Output of a DFT surrogate for possibly hypothetical materials

We ran ML-r²SCANh on AgCdAlTe₃ (C222) (remark: without LO-TO splitting) and found that its highest-frequency Γ mode without LO–TO splitting is 329 cm⁻¹.
We ran ML-r²SCAN+rVV10 on Y₂Sb (I4/mmm) (remark: without LO-TO splitting) and found that its highest-frequency Γ mode without LO–TO splitting is 189 cm⁻¹.
When Ba₂TaZr₂O₈ (P4bm) is calculated with ML-r²SCAN+U (remark: without LO-TO splitting), the highest-frequency Γ mode without LO–TO splitting is 805 cm⁻¹.
When BaCa₆V₄S₁₇ (C2/c) is calculated with ML-r²SCAN (remark: without LO-TO splitting), the highest-frequency Γ mode without LO–TO splitting is 519 cm⁻¹.
When B₅La₁₁O₂₄ (P1) is calculated with ML-r²SCAN (remark: without LO-TO splitting), the highest-frequency Γ mode without LO–TO splitting is 1242 cm⁻¹.
We ran ML-r²SCAN on Cd₂Tc₂HgP₄O₁₈ (P1̄) (remark: without LO-TO splitting) and found that its highest-frequency Γ mode without LO–TO splitting is 1162 cm⁻¹.
When RbSrNbO₄ (P2₁2₁2₁) is calculated with ML-r²SCAN (remark: without LO-TO splitting), the highest-frequency Γ mode without LO–TO splitting is 855 cm⁻¹.
We ran ML-r²SCAN on Tl₂TiF₆ (P3̄m1) (remark: without LO-TO splitting) and found that its highest-frequency Γ mode without LO–TO splitting is 603 cm⁻¹.
We ran ML-r²SCAN+U on Al₈Zn₄As₃PO₂₄ (P2/c) (remark: without LO-TO splitting) and found that its highest-frequency Γ mode without LO–TO splitting is 973 cm⁻¹.
We ran ML-r²SCAN on MgGaCrS₄ (Imma) (remark: without LO-TO splitting) and found that its highest-frequency Γ mode without LO–TO splitting is 391 cm⁻¹.
We ran ML-r²SCANh on CoGaV₃Se₈ (I4̄3m) (remark: without LO-TO splitting) and found that its highest-frequency Γ mode without LO–TO splitting is 325 cm⁻¹.
When UGeTe₄ (Cmc2₁) is calculated with ML-r²SCAN (remark: without LO-TO splitting), the highest-frequency Γ mode without LO–TO splitting is 209 cm⁻¹.
When BaCu2CoS4 (Ama2) is calculated with ML-r²SCAN (remark: without LO-TO splitting), the highest-frequency Γ mode without LO–TO splitting is 369 cm⁻¹.
We ran ML-r²SCAN on Cs2KCo(CN)6 (C2/m) (remark: without LO-TO splitting) and found that its highest-frequency Γ mode without LO–TO splitting is 2318 cm⁻¹.
When Ti₁₁SiO₂₄ (C2) is calculated with ML-r²SCAN+U (remark: without LO-TO splitting), the highest-frequency Γ mode without LO–TO splitting is 934 cm⁻¹.
We ran ML-r²SCAN on KBPdO₃ (C2/m) (remark: without LO-TO splitting) and found that its highest-frequency Γ mode without LO–TO splitting is 1331 cm⁻¹.
When C₁₀H₃Cl₆NO (P2₁) is calculated with ML-r²SCAN (remark: without LO-TO splitting), the highest-frequency Γ mode without LO–TO splitting is 2800 cm⁻¹.
When CsCdAuS₂ (Cmme) is calculated with ML-r²SCAN+rVV10 (remark: without LO-TO splitting), the highest-frequency Γ mode without LO–TO splitting is 336 cm⁻¹.
We ran ML-r²SCAN on rubidium hexafluorozirconate (Rb₂ZrF₆) (P3̄m1) (remark: without LO-TO splitting) and found that its highest-frequency Γ mode without LO–TO splitting is 577 cm⁻¹.
When SrSnGe₂O₆ (P2₁/m) is calculated with ML-r²SCAN (remark: without LO-TO splitting), the highest-frequency Γ mode without LO–TO splitting is 872 cm⁻¹.
We ran ML-r²SCAN on Mg₂GeSnP₄ (I4̄) (remark: without LO-TO splitting) and found that its highest-frequency Γ mode without LO–TO splitting is 381 cm⁻¹.
We ran ML-r²SCAN+U on NiWF₆ (R3̄) (remark: without LO-TO splitting) and found that its highest-frequency Γ mode without LO–TO splitting is 653 cm⁻¹.
When Li₂MgTc₂O₆ (C2) is calculated with ML-r²SCANh (remark: without LO-TO splitting), the highest-frequency Γ mode without LO–TO splitting is 705 cm⁻¹.
We ran ML-HSE on Hg₃Te₂S₉ (P2₁/m) (remark: without LO-TO splitting) and found that its highest-frequency Γ mode without LO–TO splitting is 446 cm⁻¹.